Estimates, from a fitted model

For each compound: ML-estimated lattice parameter [angstroms]; ML-estimated Debye temperature [kelvin]
DyNiO (P63/mmc, #194): 4.181, 330
Fe1.96Mn0.04N0.636C0.204 (P-31m, #162): 5.368, 450
Ca19K5 (I4/m, #87): 8.79, 190
Fe4InO12Zn3 (Im-3, #204): 7.40, 540
Y1.8La0.2Ni7 (P63/mmc, #194): 5.367, 360
As2CoPr (P4/nmm, #129): 4.036, 320
Na15As4S16Br3 (I-43d): 8.91, 240
CoCd2Au (Fm-3m): 4.878, 210
Al3PtSm (I4mm, #107): 4.270, 340
Cl4I4Mo3 (P-3m1, #164): 6.85, 140
Ba0.2Ca0.8NiB0.97N0.94 (P4/nmm, #129): 3.874, 460
Ca0.1Eu0.9Be2As2 (P-3m1, #164): 3.978, 350
CdSi2 (Fm-3m, #225): 5.542, 310
NPtZr3 (I4/mcm, #140): 6.41, 310
Rb1.44Mn4.14Ti3.86O16 (I4/m, #87): 9.67, 510
Rh3Pd2O9F16 (P63/mmc): 6.83, 230
Ru0.99Co0.01Ge (P213, #198): 5.057, 390
Ca0.91Sr0.09Co1.9As2 (I4/mmm): 4.003, 270
N4Ru2Si (Fd-3m, #227): 7.78, 580
Ag2HgSe4Si (I-4, #82): 6.222, 170
Au3Gd2Yb2 (R-3m, #166): 7.89, 150
NiS12Ti7 (R-3, #148): 8.01, 420
GeSbIO2 (I4/mmm): 5.657, 200
Al2PdS4 (Fd-3m, #227): 9.52, 370
Ag0.8Bi0.2 (Fm-3m, #225): 6.71, 160
Fe22Ru (Fd-3m): 6.264, 450
CdMn4Ni (F-43m, #216): 6.185, 340
BPd6Zr2 (Fm-3m, #225): 7.71, 290
NOSrTb (P4/nmm, #129): 3.708, 420
ErO6Sr3Zn (R-3c, #167): 9.57, 380
Li3.68Ni0.32ZrGe2 (R-3m): 7.58, 400
SrFe3N (Pm-3m): 4.273, 370